Estimated by a model fitted to DFT

ML-estimated HSE06 run on argutite (germanium dioxide), C_O–Lu_Ge complex (remark: shallow levels aren't counted) finished: (2−/3−) defect level above the top of the valence band = 3.56 eV
surrogate HSE06 run on orthorhombic yttrium fluoride, S hopping between interstitial positions, charge state +2 finished: migration barrier = 1.29 eV
ML-predicted HSE06 run on cubic carbon [Fd-3m], Si_C–Nᵢ complex finished: E_bind for Si_C⁰ + Nᵢ⁰ → (Si_C–Nᵢ)⁰ (energy released on pairing) = 0.29 eV
estimated HSE06 run on baddeleyite (zirconia), Ba_Zr–Sr_Zr complex (remark: shallow levels aren't counted) finished: (0/2−) defect level above the top of the valence band = 1.59 eV
ML-estimated HSE06 run on β-silicon nitride, B_Si–K_Si complex finished: E_bind for p-type limit, E_F = E_v (energy released on pairing) = 1.66 eV
estimated HSE06 run on quartz (silica) [P3₂21], C_O–K_Si complex finished: E_bind for C_O⁰ + K_Si¹⁻ → (C_O–K_Si)¹⁻ (energy released on pairing) = 4.95 eV
ML-HSE06 run on monoclinic ordered Hf₀.₅Zr₀.₅O₂ [Pc], As_Hf–Coᵢ complex, an ordered alloy finished: E_bind for As_Hf¹⁻ + Coᵢ⁰ → (As_Hf–Coᵢ)¹⁻ (energy released on pairing) = 0.85 eV
surrogate HSE06 run on LaAlO3 [R-3c], N migration by the interstitial mechanism, rhombohedral, charge +3 finished: migration barrier = 1.17 eV